Estimates for ideal, clean interfaces

P-6m2 MoP(10-10) on Cmcm CrB(021) by estimated r²SCAN+rVV10 -> work of separation 4.6 J/m²
V3S(110) grown on Ru(0001) by estimated r²SCAN+rVV10 -> work of separation 4.2 J/m²
NiS(10-11) grown on Ta3N5(110) by estimated r²SCAN+rVV10 (remark: this method failed a lab check: work of separation) -> work of separation 1 J/m²
ThP(100) grown on Zr2Ni(211) by estimated r²SCAN+rVV10 -> work of separation 2.5 J/m²
CaMg2As2(0001) grown on trigonal GeO2(10-10) by estimated r²SCAN+rVV10 -> work of separation 2.2 J/m²
Fe(100) grown on In(110) by estimated r²SCAN+rVV10 -> work of separation 2.7 J/m²
PdCu3(111) grown on ZnAs(001) by estimated r²SCAN+rVV10 (remark: this method failed a lab check: work of separation) -> work of separation 1.9 J/m²
F-43m NiMnSb(110) on F-43m BeS(110) by estimated r²SCAN+rVV10 (remark: this method failed a lab check: work of separation) -> work of separation 0.7 J/m²
Si(111) grown on CaHBr(001) by estimated r²SCAN+rVV10 -> work of separation 0.3 J/m²
CsCl(100) grown on cubic GeTe(100) by estimated r²SCAN+rVV10 -> work of separation 0.3 J/m²
Re(0001) deposited on Sr-terminated orthorhombic perovskite-type SrHfO3(101) by estimated r²SCAN+rVV10 (remark: this method failed a lab check: a work of adhesion's change between two substrates) -> work of separation 1 J/m²
Pb(001) deposited on bismite-type Bi2O3(010) by estimated r²SCAN+rVV10 (remark: this method failed a lab check: a work of adhesion's change between two substrates) -> work of separation 0.4 J/m²
Cu(100) grown on Zr3Ge(100) by estimated r²SCAN+rVV10 -> work of separation 3.4 J/m²
P63/mmc Sc2O2S(0001) on I4/m CsAgO(110) by estimated r²SCAN+rVV10 -> work of separation 0.4 J/m²
RbHoO2(10-14) grown on LaCuOSe(101) by estimated r²SCAN+rVV10 -> work of separation 0.9 J/m²
P63/mmc CrSb(10-10) on P6/mmm TaB2(0001) by estimated r²SCAN+rVV10 -> work of separation 3.3 J/m²